Surrogate-model predictions for real and hypothetical materials:

When amorphous Ir54Ni25Ta15Zr6 is calculated with ML-r2SCAN meta-GGA (remark: a learned potential made the glass; the modulus is about 15% above a fully relaxed glass's), the Young's modulus is 171 GPa. When V_Au in triclinic AuCu₁₅Si₈Se₁₆S₈ in P1 (in the growth that favours it most) is calculated with ML-r2SCAN+rVV10 with HSE06 band edges (remark: further charges may be stable), the formation energy with Fermi level in mid gap is -0.2 eV. We ran ML-r2SCAN meta-GGA on dilute-limit Ti incorporation in hexagonal Sc in P6₃/mmc and found that its heat of solution from its element is 0.5 eV. When amorphous Hf58La42 oxynitride with 26% N is calculated with ML-r2SCAN meta-GGA (remark: a learned potential made the glass), the static dielectric constant is 24. When tetragonal AgLiBr₂ in P-4m2 is calculated with ML-r2SCAN+rVV10, the mean lattice thermal conductivity with one isotope of each element at 300 K by the Boltzmann equation in r2SCAN is 0.8 W/(m K). We ran ML-r2SCAN+rVV10 on a Pb(111)/B₂O₃(01−11) (trigonal boria structure) stack (remark: this method failed a lab check) and found that its work of separation is 0.2 J/m². When a (001)-oriented surface of orthorhombic AuLa₄Te₃ in Cmmm is calculated with ML-r2SCAN meta-GGA, the work function is 3.2 eV. When AlAs₀.₈₇₅Sb₀.₁₂₅/In₀.₃₇₅Ga₀.₆₂₅As₀.₅₆₂₅P₀.₄₃₇₅ on Si₀.₀₆₂₅Ge₀.₉₃₇₅(110) is calculated with ML-HSE06 + SOC (remark: this method failed a lab check), the electron barrier from the first layer into the second is 0.0 eV. When a-Al₀.₄₁Si₀.₄Zr₀.₁₉O₁.₇₉₅ is calculated with ML-r2SCAN meta-GGA (remark: a learned potential made the glass), the static dielectric constant is 8. When Bᵢ in tetragonal MgB₂Rh₂O₇ in I-4m2 (in the growth that favours it most) is calculated with ML-r2SCAN with HSE06 band edges (remark: further charges may be stable), the formation energy with Fermi level in mid gap is 5.7 eV. We ran ML-r2SCAN meta-GGA on a (21-31)-oriented surface of rhombohedral Ga₄Ca₃O₉ in R32 and found that its surface energy is 1.2 J/m2. We ran ML-r2SCAN meta-GGA on crystalline Sc3CdC4 on amorphous Al2O3 with 7 O/nm² between them (remark: a learned potential made the glass) and found that its unrelaxed work of separation is 2.3 J/m². When S vacancy in CsScS2 in P3121 (in the growth that favours it most) is calculated with ML-r2SCAN+rVV10 with HSE06 band edges (remark: further charges may be stable), the formation energy with Fermi level in mid gap is 0.7 eV. We ran ML-r2SCAN with HSE06 band edges on S_O in orthorhombic Pr₂O₃ in Pbcn (in the growth that favours it most) (remark: further charges may be stable) and found that its formation energy with Fermi level in mid gap is 1.7 eV. When a (010)-oriented surface of orthorhombic Pb₇HfO₁₆ in Immm is calculated with ML-r2SCAN meta-GGA, the surface energy is 0.8 J/m2. When the ZnO(0001)/Ni₂In₃ interface is calculated with ML-r2SCAN with HSE06 band edges (remark: this method failed a lab check), the electron barrier is -0.2 eV.